Surrogate-model predictions

orthorhombic Nb₂B₃(010) deposited on cubic Si(111)
functional: ML-r²SCAN+rVV10
remark: this method failed a lab check: work of separation
interface separation energy: 3.6 J/m²

tetragonal Zr₃Si(100) deposited on cubic LuRh₂(110)
functional: ML-r²SCAN+rVV10
interface separation energy: 4.46 J/m²

R-3 Mo3Te4(10-11) on P-31c Ti6O(10-10)
functional: ML-r²SCAN+rVV10
interface separation energy: 2.63 J/m²

fcc Rh(110) deposited on rhombohedral CaSnF₆(112̄0)
functional: ML-r²SCAN+rVV10
remark: this method failed a lab check: work of separation
interface separation energy: 0.7 J/m²

CsCl-type TbZn(110) deposited on cubic HfW₂(110)
functional: ML-r²SCAN+rVV10
interface separation energy: 3.58 J/m²

I4/mcm CuAl2(101) on R-3m Bi2GeTe4(0001)
functional: ML-r²SCAN+rVV10
remark: this method failed a lab check: work of separation
interface separation energy: 0.61 J/m²

Fm-3m YSb(100) on R-3m PtCoO2(11-20)
functional: ML-r²SCAN+rVV10
interface separation energy: 2.37 J/m²

cubic HfRu(100) deposited on bcc V(100)
functional: ML-r²SCAN+rVV10
interface separation energy: 5.39 J/m²